Formula, Space group, Case, Method, Remark, Result
two-layer CoSe, -, -, ML-r2SCAN+rVV10, this method failed a lab check, separation energy per unit area 0.380 J m⁻²
SrMg, #221, -, ML-r²SCAN, -, formation energy -0.02 eV atom⁻¹
Bi4As2Se3, #164, interstitial H atom (H(i)), "an ML model of the study of a defect (r2SCAN+rVV10, against HSE06's band edges)", further charges may be stable, defect formation energy at mid-gap under the most favorable growth conditions 0.91 eV
RbBiS2, #166, -, ML-r2SCAN+rVV10, -, CBM effective mass 0.29 mₑ
Zr4P, #221, -, ML-r2SCAN+rVV10, -, estimated E_gap 0.00 eV
Rb3Ca2Cl7, #139, -, ML-r2SCAN+rVV10, without LO-TO splitting, highest optical phonon frequency at Γ 306 cm-1
CH14CoN11O7, #156, T/K = 300, ML-r²SCAN, -, κ_lat without phonon-isotope scattering 2.69 W/(m·K)
NaUTiO5, C2/c, -, ML-r²SCAN, -, low-frequency dielectric constant 16.9